Surrogate-model predictions

With surrogate r2SCAN+rVV10, we obtain for Fd-3m LaPt2(110) on Fddd Sc2Se3(001) (remark: this method failed a lab check: work of separation) a work of separation W_sep of 1.45 J/m^2.
Calculations on orthorhombic Sb2S3 (100)/cubic GaP (100) with surrogate r2SCAN+rVV10 yield a work of separation W_sep of 0.47 J/m^2.
With surrogate r2SCAN+rVV10, we obtain for TiO2 (101) (I4_1/amd)/cubic NaCl (100) a work of separation W_sep of 0.37 J/m^2.
With surrogate r2SCAN+rVV10, we obtain for hexagonal NbGe2 (0001)/tetragonal FeGa3 (111) (remark: this method failed a lab check: work of separation) a work of separation W_sep of 2.45 J/m^2.
With surrogate r2SCAN+rVV10, we obtain for cubic NdHg (111)/TiSi2 (001) (Fddd) a work of separation W_sep of 2.32 J/m^2.
With surrogate r2SCAN+rVV10, we obtain for P42/mnm CoGa3(001) on P4/mmm CuAu(101) a work of separation W_sep of 2.54 J/m^2.
With surrogate r2SCAN+rVV10, we obtain for P4/mmm TiAl(001) on Fm-3m CaS(100) (remark: this method failed a lab check: work of separation) a work of separation W_sep of 1.5 J/m^2.
With surrogate r2SCAN+rVV10, we obtain for cubic Ir (100)/cubic CaF2 (111) (remark: this method failed a lab check: work of separation) a work of separation W_sep of 0.51 J/m^2.